# Properties predicted by machine learning for real and hypothetical materials (not simulated directly)

formula & symmetry & theory & bulk modulus [GPa] \\
\hline
calcium nickel vanadium oxide (Ca$_{2}$NiVO$_{6}$) & P2$_{1}$/m, #11 & ML-r²SCAN+U & 159 \\